{"compound": "Sc2W2O9", "space_group": "Pbcn", "system": "Sc–W exchange defect, charge: 0", "method": "ML-r2SCAN", "close anti-site pair energy [eV]": 2.50}
{"compound": "PdCu/cadmium sulfide (10-10) interface", "method": "ML-r²SCAN with HSE06 band edges", "remark": "this method failed a lab check", "electron Schottky barrier [eV]": 0.39}
{"compound": "interface of AlGaAs (Al fraction 0.0625) with AlAsP (P fraction 0.75), coherently strained to (110)-oriented Ge", "method": "ML-HSE06 + spin-orbit coupling", "remark": "this method failed a lab check", "conduction band offset ΔEc (positive if lower in Al0.0625Ga0.9375As) [eV]": -0.17}
{"compound": "Y2Ru4IrB4", "space_group": "Fmmm", "method": "ML-r2SCAN", "estimated band gap Eg [eV]": 0.00}
{"compound": "La4GaBr5", "space_group": "C2/m", "method": "ML-r²SCAN+rVV10", "shear modulus [GPa]": 14.6}
{"compound": "Ge2SiTe3", "space_group": "P3m1", "method": "ML-r²SCAN+D4", "isotopically pure average lattice thermal conductivity at 300 K (r2SCAN, BTE) [W m-1 K-1]": 2.45}
{"compound": "tantalum(IV) sulfide (TaS2)", "space_group": "R3m", "system": "v(Ta)^{×} center, Ta-rich conditions", "method": "ML-r²SCAN+rVV10", "E_f [eV]": 5.77}
{"compound": "GaSnAsO6", "space_group": "P-31c", "method": "ML-r2SCAN", "E_form [eV/atom]": -1.70}
{"compound": "a-Pr0.9Nb0.1O1.6/molybdenum diselenide monolayer heterojunction", "method": "ML-r²SCAN with hybrid band edges", "remark": "a learned potential made the glass; this method failed a lab check; 4f levels left out", "conduction band offset ΔEc (positive if lower in MoSe2) [eV]": 3.15}
{"compound": "Mn3V4AgPb2", "space_group": "F-43m", "system": "(111) slab", "method": "ML-r2SCAN", "surface formation energy [J m-2]": 1.23}
{"compound": "K2Ag2In", "space_group": "Immm", "system": "(110) slab", "method": "ML-r2SCAN", "surface formation energy [J m-2]": 0.30}
{"compound": "CdPdSeO6", "space_group": "P-31c", "method": "ML-r²SCAN+rVV10", "estimated band gap Eg [eV]": 1.90}
{"compound": "6H silicon carbide (0001)B on strontium titanate (100) [Pm-3m]", "method": "ML-r²SCAN+rVV10 with HSE06 band edges", "valence band offset ΔEv (positive if lower in SrTiO3) [eV]": 1.66}
{"compound": "NaInSe2(11-20) [R-3m] on CZTS(100) [I-4]", "method": "ML-r²SCAN+rVV10 with HSE06 band edges", "valence band offset ΔEv (positive if lower in Cu2ZnSnS4) [eV]": -0.51}
{"compound": "Ga7Au2Ag", "space_group": "I4/mmm", "method": "ML-r2SCAN", "E_form [eV/atom]": -0.05}
{"compound": "ordered Hf0.5Ti0.5O2", "space_group": "P2/c", "system": "Ti(Hf) center, Δμ at the growth limit of lowest defect ΔHf", "method": "ML-r²SCAN with HSE06 band edges", "remark": "further charges may be stable", "formation energy with the Fermi level at midgap [eV]": 1.06}